## (110) B1 Co2 Pd6 surface [Fm-3m]
an ML model of the study of adsorption in HSE06+D4 (starting from r2SCAN+rVV10's structures) results
ΔE_ads of H (HSE06-D4): -0.62 eV